Formula  Symmetry  Method  Bulk over shear modulus
tetragonal LaMgNi3O12Sr  P4/mmm, tetragonal  ML-r2SCAN+U  2.12
tetragonal PrPt2Zn2  I4/mmm, tetragonal  ML-r²SCAN  4.33
cubic Ag11Ga7  Fm-3m, cubic  ML-r²SCAN  3.21
BiNb7O19  P-6c2  ML-r²SCAN  4.72
monoclinic Ca3Cs2Pt2Zn15  C2/m, monoclinic  ML-r²SCAN  2.36
monoclinic BiO6Sc3  C2/m, monoclinic  ML-r²SCAN  2.32
Y2TeS  R3m  ML-r2SCAN+rVV10  1.63
Rb3AcNb2SeBr10  P-3m1  ML-r2SCAN+rVV10  2.23
monoclinic MgMoNi2O6  P2_1/c, monoclinic  ML-r²SCAN  1.93
trigonal B10FrH4KO18  P3m1, trigonal  ML-r²SCAN  1.77
rhombohedral Sc2VY4  R3m, rhombohedral  ML-r²SCAN  1.67
C10H10BrClN2OS  P-1  ML-r2SCAN+rVV10  2.29
Rb2Hf7Nb7Po5Mo7  R3m  ML-r²SCAN  1.88
monoclinic Ag10Co5Fe3Ta2Y5  P2_1/c, monoclinic  ML-r²SCAN  2.57
monoclinic Ag3Au3Cu  C2/m, monoclinic  ML-r²SCAN  4.77
orthorhombic In2La3O12Y3  Pnnm, orthorhombic  ML-r²SCAN  2.18